| Crystal | Symmetry | Case | Theory | Antisite pair formation energy (nearby sites) [eV] |
|---|---|---|---|---|
| ScRuRh2B | P4/mmm | Rh and B on each other's sites, charge: 0 | ML-r²SCAN | 2.9 |
| RaAu₂SiS₄ | #23 | one silicon and one radium atom with their lattice sites swapped, charge: 0 | ML-r²SCAN | 5.0 |